Surrogate-model predictions

sapphire (Al2O3), nearest-neighbour configuration of the O monovacancy and Fe substituting for Al
functional: ML-predicted HSE06
binding energy for Fe_Al(-1) + v_O(0) → Fe_Al–v_O(-1): 1.17 eV

monoclinic ZrO2, F on the O sublattice with Cu occupying one Zr site as its nearest neighbour
functional: estimated HSE06
remark: shallow levels aren't counted
+2/+1 ionization level above the VBM: 0.24 eV

rutile SnO2, Ag on the Sn site paired with a Sn vacancy in charge state -6
functional: estimated r2SCAN
migration barrier: 2.23 eV

4H-SiC, complex of substitutional F on the Si sublattice and a C vacancy
functional: ML-estimated HSE06
binding energy in the neutral charge state: 3.78 eV

HfO2 in Pca21, P on O's site next to a vacancy of O
functional: ML-HSE06
remark: shallow levels aren't counted
energy of the +5/+3 transition above the valence band top: 1.94 eV

zinc-blende AlAs, nearest-neighbor pair of interstitial Cr and substitutional Ti on the Al sublattice
functional: ML-estimated HSE06
binding energy (positive if they attract) (Ti_Al(-1) + Cr_i(0) → Ti_Al–Cr_i(-1)): 0.57 eV

wurtzite BeO, -1 state of interstitially diffusing P
functional: ML-estimated HSE06
migration barrier: 1.48 eV

bixbyite Sc2O3, diffusing B interstitials in charge state +1
functional: ML-estimated r2SCAN
migration energy: 1.48 eV